Q: What does ML-r²SCAN+rVV10 give for V2Se in P4/nmm?
A: The interband contribution to ε2 at 0.5 eV is 52.

Task: estimate the ML-r²SCAN result for Pd8Ru2Te in #123.
Answer: interband contribution to ε2 at 0.5 eV 124

Task: estimate the ML-r²SCAN result for B2N2Sm in #127.
Answer: interband contribution to ε2 at 0.5 eV 17.2

Q: What does ML-r²SCAN give for BiLa2Pd4Sn in #164?
A: The interband contribution to ε2 at 0.5 eV is 64.

Task: estimate the ML-r²SCAN result for Si2SmTa10 in #129.
Answer: interband contribution to ε2 at 0.5 eV 91

Task: estimate the ML-r²SCAN result for CaIr3 in R-3m.
Answer: interband contribution to ε2 at 0.5 eV 97

Q: What does ML-r²SCAN give for Pt7Rh16Ru3SiV in #8?
A: The interband contribution to ε2 at 0.5 eV is 246.

Q: What does ML-r²SCAN give for PtSc4Y13Zr2 in #164?
A: The interband contribution to ε2 at 0.5 eV is 65.

Q: What does ML-r²SCAN give for Al7Ga3MnPt6Y4 in #189?
A: The interband contribution to ε2 at 0.5 eV is 76.

Q: What does ML-r²SCAN give for Zr5Mg4Si4 in I4/m?
A: The interband contribution to ε2 at 0.5 eV is 51.

Q: What does ML-r²SCAN give for Zr2Pd8Te in P4/mmm?
A: The interband contribution to ε2 at 0.5 eV is 28.1.

Q: What does ML-r²SCAN give for AsCu2Tb in #180?
A: The interband contribution to ε2 at 0.5 eV is 16.7.

Q: What does ML-r²SCAN+rVV10 give for Li2PrTe2 in #194?
A: The interband contribution to ε2 at 0.5 eV is 1.63.

Task: estimate the ML-r²SCAN result for EuHf3N5 in #63.
Answer: interband contribution to ε2 at 0.5 eV 10.7

Task: estimate the ML-r²SCAN result for SrPt4Zn in F-43m.
Answer: interband contribution to ε2 at 0.5 eV 50

Task: estimate the ML-r²SCAN result for Ag3PdSn2Y3 in #189.
Answer: interband contribution to ε2 at 0.5 eV 30.7

Task: estimate the ML-r²SCAN result for Al3Pd7 in #12.
Answer: interband contribution to ε2 at 0.5 eV 61

Q: What does ML-r²SCAN give for OPdTiY2 in #123?
A: The interband contribution to ε2 at 0.5 eV is 41.5.

Task: estimate the ML-r²SCAN+rVV10 result for Ba3SSn in #221.
Answer: interband contribution to ε2 at 0.5 eV 12.2

Task: estimate the ML-r²SCAN result for Mn3Pt15Zr2 in #166.
Answer: interband contribution to ε2 at 0.5 eV 82

Q: What does ML-r²SCAN give for BCCoSc in #129?
A: The interband contribution to ε2 at 0.5 eV is 38.1.

Task: estimate the ML-r²SCAN result for GaLa5 in #123.
Answer: interband contribution to ε2 at 0.5 eV 77

Q: What does ML-r²SCAN give for Al2CuNi2Sc in #137?
A: The interband contribution to ε2 at 0.5 eV is 81.

Q: What does ML-r²SCAN give for PdSrZn in #187?
A: The interband contribution to ε2 at 0.5 eV is 26.8.